Estimated by a model fitted to DFT

Crystal  Space group  Case  Theory  Remark  Result
θ-Al2O3  -  1NN complex of interstitial Co with Ag occupying one Al site  ML-predicted HSE06  shallow levels aren't counted  location of ε(+1/0) above the valence band edge 1.29 eV
monoclinic HfO2  P21/c  nearest-neighbor pair of a N atom at an interstitial site and La replacing a Hf atom  ML-HSE06  shallow levels aren't counted  position of the +3/+2 level above the VBM 0.31 eV
4H-SiC  -  complex of C on the Si site and Hf replacing a C atom  ML-HSE06  shallow levels aren't counted  +2/+1 level relative to the VBM 0.84 eV